1. trigonal ScFeW3B5 (P3_121, #152): ML-DFT-r2SCAN G-modulus 192 GPa
2. rhombohedral LaPd4In3 (R-3m, #166): ML-DFT-r2SCAN G-modulus 28.1 GPa
3. tetragonal YbCu2Si2 (I4/mmm, #139): ML-DFT-r2SCAN G-modulus 68 GPa
4. tetragonal BaSr3Fe2O6Br2 (P-42_1m, #113): ML-r²SCAN+rVV10 G-modulus 36.9 GPa